Machine-learning estimates, not calculations

## orthorhombic Cr3C2(001)/monoclinic Ta2O5(110)
ML-predicted r²SCAN+rVV10 results
remark: this method failed a lab check: work of separation
work of separation: 2.27 J m⁻²